Estimated by a model fitted to DFT

rutile TiO2, H_i interstitial beside a Be_i interstitial
functional: estimated HSE06
complex binding energy, Be_i(+1) + H_i(0) → Be_i–H_i(+1): 0.09 eV

cubic ZnTe, nearest-neighbour configuration of one N atom in an interstitial position and one C atom in an interstitial position
functional: estimated HSE06
remark: shallow levels aren't counted
transition level for +1/-1 relative to the VBM: 0.88 eV

zinc-blende InP (F-43m), single In vacancy in the first coordination shell of the F_P substitutional defect
functional: surrogate HSE06
remark: shallow levels aren't counted
ε(+1/0) measured down from the conduction band edge: 1.12 eV

HfO2 (Pca21), S at a site normally held by O in the first coordination shell of F on the O sublattice
functional: ML-estimated HSE06
remark: shallow levels aren't counted
energy of the +1/-1 transition below the conduction band bottom: 0.69 eV

hafnon, HfSiO4, C_O-Na_i pair
functional: estimated HSE06
binding energy for C_O(-2) + Na_i(+1) → C_O–Na_i(-1): 1.65 eV

tetragonal SrTiO3 (I4/mcm), antimony atom occupying a strontium site paired with scandium substituting for strontium
functional: ML-HSE06
neutral binding energy: 0.27 eV

diamond, N on C's site next to interstitial Ni
functional: ML-HSE06
energy released by the reaction N_C(-1) + Ni_i(0) → N_C–Ni_i(-1): 2.32 eV

SiGe, ordered as zinc blende (the real alloy is random), copper interstitial beside lanthanum substituting for germanium
functional: ML-estimated HSE06
complex binding energy for total charge 0: 0.7 eV

diamond cubic Si (Fd-3m), Co_i defect adjacent to a single Co interstitial
functional: ML-HSE06
equilibrium binding energy at mid-gap: -0.26 eV

α-Al2O3, C substituting for Al and Sr on the Al sublattice on neighbouring sites
functional: ML-HSE06
reaction energy gain for C_Al(-2) + Sr_Al(-1) → C_Al–Sr_Al(-3): 0.34 eV

beta-Si3N4, La substituting for Si and Sc on the Si sublattice side by side
functional: estimated HSE06
remark: shallow levels aren't counted
energy of the -1/-2 transition below the conduction band bottom: 3.79 eV

SiC, C-site Cd with an adjacent C vacancy in charge state +2, 3C
functional: estimated r2SCAN
migration barrier: 5.62 eV